ML-r2SCAN+rVV10 with HSE06 band edges predicts that a tetragonal HgCdTe₂(100) [zincblende (110)]/orthorhombic Rb₂PtS₂(001) junction has a VBO (HgCdTe₂ − Rb₂PtS₂) of -0.6 eV.
ML-r2SCAN+rVV10 with HSE06 band edges gives a cubic K₂SnCl₆(111)/cubic BaF₂(111) junction a VBO (K₂SnCl₆ − BaF₂) of 1.2 eV.
ML-r2SCAN+rVV10 with HSE06 band edges predicts that a hexagonal ZnO(0001)A/cubic Ar(111) junction has a VBO (ZnO − Ar) of 4.4 eV.
ML-r2SCAN+rVV10 with HSE06 band edges predicts that an orthorhombic SrCaSi(100)/trigonal BaZnO₂(0001) junction has a VBO (SrCaSi − BaZnO₂) of 3.0 eV.
ML-r2SCAN+rVV10 with HSE06 band edges gives a trigonal HfSe₂(0001)/orthorhombic GeF₂(101) junction a VBO (HfSe₂ − GeF₂) of 1.3 eV.
ML-r2SCAN+rVV10 with HSE06 band edges gives a tetragonal Si₃Ge(110) [diamond structure (100)]/orthorhombic BiTaO₄(010) junction a VBO (Si₃Ge − BiTaO₄) of 2.8 eV.
ML-r2SCAN+rVV10 with HSE06 band edges gives a hexagonal MoTe₂(0001)/rhombohedral CaCN₂(011̄2) junction a VBO (MoTe₂ − CaCN₂) of 0.4 eV.
ML-r2SCAN+rVV10 with HSE06 band edges predicts that a cubic Rb₂Se(111)/monoclinic Zn₂V₂O₇(021) junction has a VBO (Rb₂Se − Zn₂V₂O₇) of 3.0 eV.